{"compound": "CoY3O2", "space_group": "Immm", "method": "ML-r2SCAN meta-GGA", "elastic stiffness constant C33 [GPa]": 191}
{"compound": "Ni4Sr3", "space_group": "Cmcm", "method": "ML-r²SCAN+rVV10", "predicted band gap with SOC [eV]": 0.01}
{"compound": "amorphous Ga0.45Si0.3Hf0.17In0.08O1.735", "method": "ML-r²SCAN+rVV10", "remark": "a learned potential made the glass", "average cation coordination number": 4.72}
{"compound": "Ir2HfCa2", "space_group": "Immm", "method": "ML-r2SCAN meta-GGA", "spin-orbit-corrected cohesive energy E_coh [eV/atom]": 5.26}
{"compound": "ZnCu4Y4Ca", "space_group": "I41md", "method": "ML-r2SCAN meta-GGA", "solar absorptance αs (opaque) [%]": 37.5}
{"compound": "Rh3Pd5Ni9", "space_group": "Fdd2", "method": "ML-r2SCAN meta-GGA", "μ0M [T]": 0.678}
{"compound": "potassium fluoride", "space_group": "P4/nmm", "method": "ML-r²SCAN+rVV10 shifted to the HSE06 gap", "n at 589 nm": 1.41}
{"compound": "La2Zr2O7", "space_group": "Fd-3m", "system": "neutral O vacancy, O-rich", "method": "ML-r2SCAN meta-GGA", "formation energy before relaxation [eV]": 7.0}
{"compound": "Al4InPt5", "space_group": "P4/mmm", "method": "ML-r2SCAN meta-GGA", "elastic stiffness constant C11 [GPa]": 279}
{"compound": "SrLaAgTe3", "space_group": "C2/m", "method": "ML-r²SCAN+rVV10 shifted to the HSE06 gap", "Δn (long-wavelength limit)": 0.056}
{"compound": "Au5Ag3Ga10Zn2Al5", "space_group": "P-6", "method": "ML-r2SCAN meta-GGA", "interband ε2 averaged over 800–2500 nm": 69.7}
{"compound": "HfLiSr", "space_group": "Fd-3m", "method": "ML-r2SCAN meta-GGA", "imaginary part of the interband dielectric function at 0.5 eV": 52}
{"compound": "AlZnBa2", "space_group": "R3m", "method": "ML-r²SCAN+rVV10", "magnetic moment per atom [μB/atom]": 0.064}
{"compound": "NiV5Si2", "space_group": "P-4m2", "method": "ML-r2SCAN meta-GGA", "remark": "probably metallic, and in good metals electrons carry most of the heat", "glass limit of κ_lat [W m-1 K-1]": 1.73}
{"compound": "PtPd8Cu8Mg8", "space_group": "P3m1", "method": "ML-r2SCAN meta-GGA", "resistivity × MFP, worst axis [×10⁻¹⁶ Ω m²]": 15.4}
{"compound": "Dy4B4O11F2", "space_group": "C2/c", "method": "ML-r²SCAN shifted to the HSE06 gap", "remark": "4f levels left out", "predicted absorption onset relative to the band gap [eV]": 0.158}